Machine-learning estimates, not calculations

At the ML-r2SCAN+rVV10 level, P6/mmm TaB2(10-12) on Fm-3m NbN(100) shows a work of separation of 3.99 J/m².

According to ML-r2SCAN+rVV10, a film of TmAu(111) on Ba$_2$Nb$_5$O$_9$(001) has a work of separation of 2.28 J/m².

At the ML-r2SCAN+rVV10 level, a film of RuO$_2$(100) on Ag$_2$F(10-10) shows a work of separation of 1.25 J/m².

At the ML-r2SCAN+rVV10 level, a film of PtTe(0001) on Pt$_3$Te$_4$(0001) shows a work of separation of 0.69 J/m².

According to ML-r2SCAN+rVV10, P42/mnm TiO2(110) on F-43m ScNiSb(110) has a work of separation of 1.14 J/m².

At the ML-r2SCAN+rVV10 level, Cmc21 Bi2SiO5(110) on R-3m SrCN2(01-12) shows a work of separation of 1.15 J/m².

At the ML-r2SCAN+rVV10 level, a film of β-MoTe$_2$(001) on SrNiF$_6$(10-10) (remark: this method failed a lab check: work of separation) shows a work of separation of 0.5 J/m².

At the ML-r2SCAN+rVV10 level, F-43m TiPtSn(110) on Fd-3m Bi2Sn2O7(110) shows a work of separation of 1.76 J/m².

At the ML-r2SCAN+rVV10 level, a film of Ho(10-11) on Cr$_2$AlC(0001) shows a work of separation of 3.53 J/m².

At the ML-r2SCAN+rVV10 level, P63/mmc Ti(0001) on P6/mmm VB2(10-11) shows a work of separation of 5.18 J/m².

According to ML-r2SCAN+rVV10, a film of VNi$_3$(101) on In$_4$Se$_3$(010) (remark: this method failed a lab check: work of separation) has a work of separation of 1.91 J/m².

According to ML-r2SCAN+rVV10, a film of Zr$_5$Si$_3$(10-10) on InSb(110) (remark: this method failed a lab check: work of separation) has a work of separation of 2.03 J/m².

According to ML-r2SCAN+rVV10, Im-3m V(100) on Fd-3m MgCu2(111) has a work of separation of 3.44 J/m².

According to ML-r2SCAN+rVV10, a film of SrN$_6$(001) on TlAsS$_2$(001) has a work of separation of 0.26 J/m².

At the ML-r2SCAN+rVV10 level, a film of NaRhO$_2$(10-14) on SnSb$_2$Te$_4$(0001) shows a work of separation of 0.65 J/m².

At the ML-r2SCAN+rVV10 level, a film of CdSnAs$_2$(100) on InGaAs$_2$(001) [zincblende (100)] shows a work of separation of 0.63 J/m².

According to ML-r2SCAN+rVV10, Pm-3n V3Sb(110) on Pnma LaYO3(100) (remark: this method failed a lab check: work of separation) has a work of separation of 2.38 J/m².

According to ML-r2SCAN+rVV10, a film of Nb$_3$S$_4$(10-10) on MgSe$_2$(100) (remark: this method failed a lab check: work of separation) has a work of separation of 1.43 J/m².

According to ML-r2SCAN+rVV10, Ti$_2$N(101) (anti-rutile type) covered by Ga(010) (remark: this method has passed no lab check, and failed one on pairs that react) has a work of separation of 2.64 J/m².

According to ML-r2SCAN+rVV10, Im-3m Cs(110) on R-3c InBO3(10-11) (remark: this method failed a lab check: work of separation) has a work of separation of 1.44 J/m².

At the ML-r2SCAN+rVV10 level, ScN(001) (rock salt type) covered by Cr(110) (remark: this method failed its lab check) shows a work of separation of 2.04 J/m².

At the ML-r2SCAN+rVV10 level, Fm-3m AgBr(110) on Cmcm SnSe(010) shows a work of separation of 0.54 J/m².

At the ML-r2SCAN+rVV10 level, a film of La$_2$Si$_2$O$_7$(011) on hexagonal GaN(11-20) shows a work of separation of 1.23 J/m².

At the ML-r2SCAN+rVV10 level, a film of cubic GeTe(111) on Rb$_2$S$_3$(110) shows a work of separation of 0.42 J/m².